ML-r²SCAN predicts that a neutral tungsten vacancy in orthorhombic Nb4VW3 in Pmmn, orthorhombic (W-rich) has a ΔEf of 3.26 eV.
ML-r²SCAN gives a neutral Au vacancy in Ca3Au3Zn8 in Immm (Au-rich) a ΔEf of 1.50 eV.
ML-r²SCAN predicts that a neutral gallium vacancy in tetragonal Mg4GaSn4 in I4/mmm, tetragonal (Ga-rich) has a ΔEf of 0.18 eV.
ML-r2SCAN+rVV10 predicts that a neutral Sr vacancy in K2SrSnTe4 in I-42m (Sr-rich) has a ΔEf of 5.65 eV.
ML-r²SCAN predicts that a neutral antimony vacancy in hexagonal SrRh6Al3Sb in P-6m2, hexagonal (Sb-rich) has a ΔEf of 3.83 eV.
ML-r²SCAN predicts that a neutral silicon vacancy in triclinic CaTa3Mn3AlSi14 in P1, triclinic (Si-rich) has a ΔEf of 1.12 eV.
ML-r2SCAN+rVV10 predicts that a neutral Te vacancy in Cd5In2Te8 in I-4m2 (Te-rich) has a ΔEf of 2.04 eV.
ML-r²SCAN predicts that a neutral oxygen vacancy in monoclinic Sr4Zr3Ti3O16 in C2, monoclinic (O-rich) has a ΔEf of 5.55 eV.
ML-r²SCAN predicts that a neutral oxygen vacancy in orthorhombic Sr5Ta5O17 in Pnnm, orthorhombic (O-rich) has a ΔEf of 6.21 eV.
ML-r²SCAN predicts that a neutral N vacancy in Sc4HfN5 in R-3m (N-rich) has a ΔEf of 4.32 eV.
ML-r²SCAN gives a neutral oxygen vacancy in orthorhombic BaCa2ZnO4 in Cmcm, orthorhombic (O-rich) a ΔEf of 5.19 eV.
ML-r²SCAN gives a neutral aluminum vacancy in orthorhombic ordered Mg0.5Zn0.5Al in Cmcm, orthorhombic (Al-rich) a ΔEf of 0.54 eV.
ML-HSE predicts that a neutral oxygen vacancy in tetragonal C10H9NO3 in I-42m, tetragonal (O-rich) has a ΔEf of 2.56 eV.
ML-GGA-PBEsol predicts that a neutral phosphorus vacancy in tetragonal Sc11Mo5P15 in P4mm, tetragonal (P-rich) has a ΔEf of 1.80 eV.
ML-r2SCAN+U gives a neutral oxygen vacancy in orthorhombic Ni4AlZrO8 in Cmmm, orthorhombic (O-rich) a ΔEf of 2.85 eV.
ML-r2SCAN+rVV10 gives a neutral selenium vacancy in monoclinic EuCoSe3 in P2/c, monoclinic (Se-rich) a ΔEf of 1.22 eV.
ML-r²SCAN predicts that a neutral Ca vacancy in CaAu2Zn9 in I41/amd (Ca-rich) has a ΔEf of 2.86 eV.
ML-r2SCAN+rVV10 gives a neutral boron vacancy in orthorhombic SrSbB in Pbcm, orthorhombic (B-rich) a ΔEf of 1.20 eV.
ML-r²SCAN gives a neutral calcium vacancy in tetragonal CaCuAl3 in I4mm, tetragonal (Ca-rich) a ΔEf of 3.36 eV.
ML-r²SCAN predicts that a neutral nickel vacancy in cubic Sc3NiAl2C in Fd-3m, cubic (Ni-rich) has a ΔEf of 2.50 eV.
ML-r2SCAN+rVV10 predicts that a neutral tin vacancy in orthorhombic SnSe in Pnma, orthorhombic (Sn-rich) has a ΔEf of 1.82 eV.
ML-r2SCAN+U gives a neutral oxygen vacancy in orthorhombic YFeSc2O6 in Ibca, orthorhombic (O-rich) a ΔEf of 5.02 eV.
ML-r²SCAN gives a neutral iron vacancy in tetragonal Fe6PSi in P4/mmm, tetragonal (Fe-rich) a ΔEf of 0.83 eV.
ML-r²SCAN predicts that a neutral calcium vacancy in orthorhombic CaSO4 in Cmcm, orthorhombic (Ca-rich) has a ΔEf of 12.17 eV.